Machine-learning estimates, not calculations

{"formula": "tetragonal Bi2OS2 (001) deposited on orthorhombic Zn2SnO4 (001) [spinel (100)]", "xc": "surrogate r2SCAN+rVV10", "separation work [J/m^2]": 0.74}
{"formula": "R-3m Y2C(0001) on R-3m PtCoO2(0001)", "xc": "surrogate r2SCAN+rVV10", "separation work [J/m^2]": 5.91}
{"formula": "Pbcn CaNb2O6(010) on Ama2 Sr2SnS4(100)", "xc": "surrogate r2SCAN+rVV10", "separation work [J/m^2]": 0.58}
{"formula": "orthorhombic CaAg (001) deposited on fcc Ag (100)", "xc": "surrogate r2SCAN+rVV10", "separation work [J/m^2]": 1.95}
{"formula": "hexagonal LiPd (0001) deposited on cubic CaS (100)", "xc": "surrogate r2SCAN+rVV10", "remark": "this method failed a lab check: work of separation", "separation work [J/m^2]": 0.92}
{"formula": "hexagonal Zr (10-11) deposited on orthorhombic Mo2C (101)", "xc": "surrogate r2SCAN+rVV10", "separation work [J/m^2]": 4.87}
{"formula": "orthorhombic VB (111) deposited on orthorhombic HfSi (210)", "xc": "surrogate r2SCAN+rVV10", "separation work [J/m^2]": 3.53}
{"formula": "tetragonal HfH2 (101) deposited on zinc-blende ZnTe (110)", "xc": "surrogate r2SCAN+rVV10", "remark": "this method failed a lab check: work of separation", "separation work [J/m^2]": 0.88}
{"formula": "P63/mmc Ta4AlC3(0001) on I4/mmm NbPd3(101)", "xc": "surrogate r2SCAN+rVV10", "separation work [J/m^2]": 4.46}
{"formula": "orthorhombic Nb3B4 (001) deposited on anti-Ruddlesden-Popper Ca4P2O (001)", "xc": "surrogate r2SCAN+rVV10", "remark": "this method failed a lab check: work of separation", "separation work [J/m^2]": 1.6}
{"formula": "Zn (0001)/La2O3 (0001) (A-type sesquioxide structure)", "xc": "surrogate r2SCAN+rVV10", "remark": "this method failed a lab check: a work of adhesion's change between two substrates", "ideal work of separation (W_sep) [J/m^2]": 0.62}
{"formula": "C2/m Pt3Si(110) on P3221 SiO2(10-10)", "xc": "surrogate r2SCAN+rVV10", "remark": "this method failed a lab check: work of separation", "separation work [J/m^2]": 2.6}